Machine-learning estimates, not calculations

Formula	Space group	Case	Functional	Result
magnesium oxide (MgO)	-	substitutional arsenic on the oxygen site neighboring substitutional tellurium on the oxygen site	surrogate HSE06	binding energy E$_{b}$ for As$_{O}^{-}$ + Te$_{O}^{0}$ → (As$_{O}$-Te$_{O}$)$^{-}$ (positive if bound) 0.43 eV
α-quartz silica	-	substitutional niobium on the silicon site neighboring substitutional selenium on the oxygen site	ML-HSE06	binding energy E$_{b}$ for p-type limit, E$_{F}$ = E$_{v}$ (positive if bound) -0.21 eV
wurtzite GaN	P63mc	B on Ga's site next to interstitial Mn	estimated HSE06	binding energy E$_{b}$ for B$_{Ga}^{0}$ + Mn$_{i}^{3+}$ → (B$_{Ga}$-Mn$_{i}$)$^{3+}$ (positive if bound) 1.45 eV
zinc-blende GaSb	F-43m	Ba on Ga's site next to interstitial Na	ML-HSE06	binding energy E$_{b}$ for Ba$_{Ga}^{-}$ + Na$_{i}^{+}$ → (Ba$_{Ga}$-Na$_{i}$)$^{0}$ (positive if bound) 0.4 eV
cubic boron nitride	-	substitutional beryllium on the boron site neighboring substitutional lithium on the boron site	surrogate HSE06	binding energy E$_{b}$ for Be$_{B}^{-}$ + Li$_{B}^{+}$ + h⁺ → (Be$_{B}$-Li$_{B}$)$^{+}$ (positive if bound) 1.07 eV
cubic yttrium oxide	Ia$\bar{3}$, No. 206	substitutional silver on the yttrium site neighboring substitutional phosphorus on the oxygen site	ML-HSE06	binding energy E$_{b}$ for Ag$_{Y}^{2-}$ + P$_{O}^{3+}$ → (Ag$_{Y}$-P$_{O}$)$^{+}$ (positive if bound) 3.55 eV
gallium arsenide (GaAs)	-	substitutional germanium on the gallium site neighboring substitutional magnesium on the gallium site	surrogate HSE06	binding energy E$_{b}$ for Ge$_{Ga}^{+}$ + Mg$_{Ga}^{-}$ → (Ge$_{Ga}$-Mg$_{Ga}$)$^{0}$ (positive if bound) 0.29 eV
IGZO (InGaZnO$_{4}$)	P2/m, No. 10	substitutional magnesium on the indium site neighboring substitutional sulfur on the oxygen site, alloy with ordered site occupancy	ML-predicted HSE06	binding energy E$_{b}$ for Mg$_{In}^{-}$ + S$_{O}^{0}$ → (Mg$_{In}$-S$_{O}$)$^{-}$ (positive if bound) 0.08 eV
HfO2	Pca21	interstitial Hf next to interstitial vanadium (V, which isn't a vacancy)	ML-HSE06	binding energy E$_{b}$ for Hf$_{i}^{+}$ + vanadium$_{i}^{0}$ → (Hf$_{i}$-vanadium$_{i}$)$^{+}$ (positive if bound) 1.27 eV
gallium phosphide (GaP)	-	substitutional cadmium on the gallium site neighboring substitutional niobium on the gallium site	ML-estimated HSE06	binding energy E$_{b}$ for Cd$_{Ga}^{-}$ + Nb$_{Ga}^{+}$ → (Cd$_{Ga}$-Nb$_{Ga}$)$^{0}$ (positive if bound) 0.46 eV
rutile germanium dioxide	-	substitutional gallium on the germanium site neighboring the copper interstitial	ML-estimated HSE06	binding energy E$_{b}$ for Ga$_{Ge}^{0}$ + Cu$_{i}^{2+}$ → (Ga$_{Ge}$-Cu$_{i}$)$^{2+}$ (positive if bound) 1.19 eV
zinc-blende ZnS	F-43m	Mg on Zn's site next to Na on Zn's site	ML-predicted HSE06	binding energy E$_{b}$ for p-type limit, E$_{F}$ = E$_{v}$ (positive if bound) 0.09 eV
monoclinic gallium oxide	-	substitutional tantalum on the gallium site neighboring a missing gallium atom	ML-HSE06	binding energy E$_{b}$ for E$_{F}$ = E$_{v}$ + E$_{g}$/2 (positive if bound) 2.71 eV
beta-silicon nitride	-	substitutional germanium on the silicon site neighboring substitutional lanthanum on the silicon site	surrogate HSE06	binding energy E$_{b}$ for Ge$_{Si}^{0}$ + La$_{Si}^{+}$ → (Ge$_{Si}$-La$_{Si}$)$^{+}$ (positive if bound) 0.21 eV
cubic boron arsenide	F$\bar{4}$3m, No. 216	missing boron atom neighboring the lithium interstitial	ML-estimated HSE06	binding energy E$_{b}$ for neutral defects (positive if bound) 2.53 eV
rutile (titanium dioxide)	-	substitutional silver on the titanium site neighboring the hydrogen interstitial	estimated HSE06	binding energy E$_{b}$ for Ag$_{Ti}^{+}$ + H$_{i}^{+}$ → (Ag$_{Ti}$-H$_{i}$)$^{2+}$ (positive if bound) 0.14 eV